Predictions of a model fitted to DFT for real and hypothetical materials (not first-principles results).

Co₃CuAl₄Si₂ [P-3m1] / ML-r2SCAN / rigidity modulus 93 GPa